Machine-learning estimates for real and hypothetical materials (not first-principles results)

At the ML-DFT (r2SCAN) level, orthorhombic Cs2CuPS4 [P212121, No. 19] shows a static dielectric constant κ of 7.1.

At the ML-r2SCAN and r2SCAN+rVV10 level, KPrSiS4 [P21] shows a static dielectric constant κ of 9.4.

According to ML-r2SCANh, monoclinic BaMgW2O2N4 [Pc, No. 7] has a static dielectric constant κ of 28.0.

According to ML-r2SCANh, Ba3CdTa2O9 [P-3m1] has a static dielectric constant κ of 44.1.

According to ML-r2SCAN+U and HSE06, monoclinic Ni2CoMoO6 [C2/m, No. 12] has a static dielectric constant κ of 14.1.

According to ML-DFT (r2SCAN), orthorhombic CsInSiO4 [C2221, No. 20] has a static dielectric constant κ of 7.5.

At the ML-PBEsol+U level, tetragonal BaMoO4 [I41/a, No. 88] shows a static dielectric constant κ of 9.9.

According to ML-r2SCAN+U, with HSE06's ε∞, orthorhombic Ge3Ta2O8 [Ibca, No. 73] has a static dielectric constant κ of 35.3.

According to ML-hybrid DFT (HSE06), Ca2TiO3(SO3) [R3] has a static dielectric constant κ of 12.2.

According to ML-r2SCAN+rVV10 and HSE06, monoclinic Cs3La3Se4O16F4 [C2/m, No. 12] has a static dielectric constant κ of 8.8.

At the ML-r2SCAN and r2SCAN+rVV10 level, BeInAlTe3S [P1] shows a static dielectric constant κ of 10.1.

According to ML-DFT (r2SCAN), cubic YAu3Ga4O12 [Im-3, No. 204] has a static dielectric constant κ of 17.5.

At the ML-DFT (r2SCAN) level, rhombohedral K20Os3Pt2O30 [R-3c, No. 167] shows a static dielectric constant κ of 9.4.

At the ML-DFT (r2SCAN) level, K2PdH4 [P42/mnm] shows a static dielectric constant κ of 5.33.

At the ML-r2SCANh level, cubic SrZn16Sn20Hg3As10P30 [P-43m, No. 215] shows a static dielectric constant κ of 14.6.

At the ML-r2SCAN+U, with HSE06's ε∞ level, rhombohedral Ag2MnTeO6 [R3, No. 146] shows a static dielectric constant κ of 11.3.

According to ML-r2SCAN and r2SCAN+rVV10, rhombohedral Fr4CdSb2Cl12 [R-3m, No. 166] has a static dielectric constant κ of 9.5.

At the ML-r2SCAN+rVV10 level, triclinic ZnGa3AsS4 [P1, No. 1] shows a static dielectric constant κ of 9.3.

According to ML-DFT (r2SCAN), trigonal Li2SiF6 [P321, No. 150] has a static dielectric constant κ of 5.95.

At the ML-r2SCAN and HSE06 level, Ag2FeGeS4 [Pc] shows a static dielectric constant κ of 8.7.

At the ML-DFT (r2SCAN) level, BaTi(BO3)2 [R-3] shows a static dielectric constant κ of 18.0.

According to ML-r2SCAN and r2SCAN+rVV10, Sn3As4 [P-43m] has a static dielectric constant κ of 17.5.

According to ML-DFT (r2SCAN), triclinic Li10Sc2Sb5Se17 [P1, No. 1] has a static dielectric constant κ of 23.4.

At the ML-DFT (r2SCAN) level, monoclinic HfNF [P21/c, No. 14] shows a static dielectric constant κ of 19.1.